formula, symmetry, system, functional, remark, result
junction between In₀.₁₂₅Al₀.₈₇₅Sb and Ga₀.₃₇₅Al₀.₆₂₅Sb grown on AlSb(001), -, -, ML-HSE06 + spin-orbit coupling, this method failed a lab check, hole barrier from the first layer into the second -0.10 eV
Y4GaC2S, P-6m2, (0001) surface, ML-r²SCAN+D4, -, surface energy 1.24 J/m2